In place of calculations or measurements, all entries below give a machine-learned model's estimate of what the named method would yield. Some random noise has been added.

System: the vacancy-centred Mg3V cluster in Si (elemental silicon) (remark: all defects neutral); functional: ML-DFT-HSE06; total binding energy: 5.3 eV.
In this work, the binding energy (positive if they attract) (between neutral defects) for the H interstitial paired with a substitutional In dopant in Ge at the ML-DFT-HSE06 level is about 1.2 eV.
Modelling a vacant site bordered by three Ga and one N in substitutional positions in diamond-cubic Ge (Fd-3m) with ML-DFT-HSE06, one finds that the total binding energy (fully separated minus clustered, neutral charge states throughout) is 3.43 eV.
ML-DFT-HSE06 | As_Ge–P_Ge in zinc-blende Si₀.₅Ge₀.₅ (atomically ordered alloy) | binding energy of the complex for neutral pair from neutral constituents (positive = bound) | 0.8 eV
For one scandium atom in an interstitial position held at a monovacancy with three Be substituted in its first shell in diamond cubic Si (Fd-3m), we find the ML-DFT-HSE06 interstitial detachment energy (cost of moving the added interstitial far from the cluster, all species neutral) to be 3.06 eV.
